These calculated values have been blurred a little, so none is exact.

Question: For cadmium substituted for aluminum or gallium at the interface between AlN and the GaN(0001) substrate (at a coverage of 2.85 × 10¹⁴ atoms cm⁻²), what is the segregation energy from bulk AlN in approximate DFT-r2SCAN? Answer: -0.08 eV.
For the ΔE<sub>seg</sub> (bulk Si → interface) for Si<sub>0.5</sub>Ge<sub>0.5</sub> on (001) Si with Ga substitution for either Ge or Si at the interface (at a coverage of 1.69 × 10¹⁴ atoms cm⁻²) (remark: the alloy is an ordered stand-in), the approximate DFT-HSE06 value is -0.34 eV.
For reference, the approximate DFT-r2SCAN segregation energy from bulk GaN for boron substituted for aluminum or gallium at the interface between Al<sub>0.25</sub>Ga<sub>0.75</sub>N and the GaN(0001) substrate (at a coverage of 2.85 × 10¹⁴ atoms cm⁻²) is about -0.07 eV.
The value we adopt for the approximate DFT-r2SCAN segregation energy from bulk Si<sub>0.5</sub>Ge<sub>0.5</sub> of the H interstitial at the interface between Si<sub>0.5</sub>Ge<sub>0.5</sub> and the Ge(001) substrate (at a coverage of 1.55 × 10¹⁴ atoms cm⁻²) (remark: the alloy is an ordered stand-in) is about 0.03 eV.
Applied to C in place of Ge or Si at the interface of Si0.75Ge0.25 on Si(110) (1.19×10¹⁴ per cm²) (remark: the alloy is an ordered stand-in), approximate DFT-r2SCAN gives the segregation energy from bulk Si<sub>0.75</sub>Ge<sub>0.25</sub> as about 0.00 eV.
Density functional theory with approximate DFT-HSE06 puts the segregation energy from bulk Si<sub>0.75</sub>Ge<sub>0.25</sub> for Na in an interfacial interstitial site of the Si-on-Si<sub>0.75</sub>Ge<sub>0.25</sub>(001) heterostructure (at a coverage of 1.66 × 10¹⁴ atoms cm⁻²) (remark: the alloy is an ordered stand-in) at about -0.03 eV.
[approximate DFT-r2SCAN] The ΔE<sub>seg</sub> (bulk Si → interface) for Li as an interstitial at the interface of Ge on Si(001) (1.69×10¹⁴ per cm²) is -0.03 eV.
The approximate DFT-HSE06 number for the segregation energy from bulk In<sub>0.5</sub>Ga<sub>0.5</sub>As of selenium substituted for arsenic or phosphorus at the interface between In<sub>0.5</sub>Ga<sub>0.5</sub>As and the InP(001) substrate (at a coverage of 1.43 × 10¹⁴ atoms cm⁻²) is 0.0 eV.
With exchange and correlation described by approximate DFT-HSE06, the segregation energy from bulk GaN for beryllium substituted for gallium or indium at the interface between In<sub>0.25</sub>Ga<sub>0.75</sub>N and the GaN(0001) substrate (at a coverage of 2.85 × 10¹⁴ atoms cm⁻²) is -0.22 eV.
For Si<sub>0.5</sub>Ge<sub>0.5</sub> on (110) Si with In substitution for either Ge or Si at the interface (at a coverage of 0.6 × 10¹⁴ atoms cm⁻²) (remark: the alloy is an ordered stand-in), approximate DFT-r2SCAN gives the ΔE<sub>seg</sub> (bulk Si → interface) as -0.18 eV.
